Estimates from a network trained on simulations for possibly hypothetical materials (not simulated directly)

- (100)-oriented Sr₃PbAl₂Sb₂O₁₂ surface (P4̄m2): ML-r2SCAN meta-GGA surface energy γ 1.31 J m-2
- InSb3O6 (P-3m1): ML-r2SCAN+rVV10 estimated band-gap energy 2.53 eV
- Ca₂MgSnZn₂As₄ (C2/m): ML-r2SCAN meta-GGA estimated band-gap energy 0.66 eV
- oxygen in silver at 900 K: ML-r2SCAN meta-GGA free energy change per solute atom on segregation from the bulk to grain boundaries -0.32 eV
- Zn₂₆GeS₂₇ (F4̄3m): ML-HSE06 hybrid DFT estimated band-gap energy 1.76 eV
- strontium lanthanum oxide (SrLa₂O₄) (Fd3̄m), absolute temperature 300 K: ML-r2SCAN meta-GGA isotopically pure lattice thermal conductivity 8.5 W m-1 K-1
- PbInGe4N7 (P31c), (10-12) surface, from the bulk band edges: ML-HSE06 hybrid DFT ionization energy 6.34 eV
- Cu2BeSnSe4 (I-42m), Cu vacancy: ML-r2SCAN with HSE06 band edges (remark: further charges may be stable) trap level E_t − E_v (0/1-) 0.05 eV